Surrogate-model predictions

Co₂AlSi₂(112̄0) (P3̄m1)/Fe(110) (Im3̄m) interface by ML-predicted r2SCAN+rVV10 → interface separation energy 4.12 J/m2
F-43m ZnS(110) on P213 RuSi(110) by ML-predicted r2SCAN+rVV10 → interface separation energy 1.16 J/m2
Yb(111) (Fm3̄m)/SrHg(110) (Pm3̄m) interface by ML-predicted r2SCAN+rVV10 → interface separation energy 1.39 J/m2
I-42m Cu2CdGeTe4(001) on Fm-3m PbS(110) by ML-predicted r2SCAN+rVV10 → interface separation energy 0.66 J/m2
C(111) (Fd3̄m)/HfS₂(0001) (P3̄m1) interface by ML-predicted r2SCAN+rVV10 → interface separation energy 0.68 J/m2
NbSb₂(101̄) (C2/m)/W₅Si₃(110) (I4/mcm) interface by ML-predicted r2SCAN+rVV10 → interface separation energy 2.03 J/m2
ScSe(100) (Fm3̄m)/PdCu₃(111) (Pm3̄m) interface by ML-predicted r2SCAN+rVV10 → interface separation energy 1.91 J/m2
C2/m Ti8Se3(001) on F-43m GaAs(110) by ML-predicted r2SCAN+rVV10 (remark: this method failed a lab check: work of separation) → interface separation energy 1.86 J/m2
Ru(101̄0) (P6₃/mmc)/SrSn₂As₂(0001) (R3̄m) interface by ML-predicted r2SCAN+rVV10 → interface separation energy 2.41 J/m2
ZrMo₂(100) (Fd3̄m)/SrRuO₃(010) (Pnma) interface by ML-predicted r2SCAN+rVV10 → interface separation energy 5.46 J/m2
HfN(100) (Fm3̄m)/LiZn(111) (Fd3̄m) interface by ML-predicted r2SCAN+rVV10 → interface separation energy 1.51 J/m2
Fm-3m CdO(100) on P-4m2 HgCdTe2(100) [zincblende (110)] by ML-predicted r2SCAN+rVV10 → interface separation energy 0.53 J/m2
Ti₃SiC₂(0001) (P6₃/mmc)/TbMg(111) (Pm3̄m) interface by ML-predicted r2SCAN+rVV10 → interface separation energy 3.4 J/m2
NbSi₂(101̄0) (P6₂22)/YbPd(110) (Pm3̄m) interface by ML-predicted r2SCAN+rVV10 → interface separation energy 2.78 J/m2
Li(100) (Im3̄m)/Sc₂C(101̄0) (P3̄m1) interface by ML-predicted r2SCAN+rVV10 → interface separation energy 1.53 J/m2
CaMg₂Bi₂(0001) (P3̄m1)/LiC(011) (Immm) interface by ML-predicted r2SCAN+rVV10 → interface separation energy 0.8 J/m2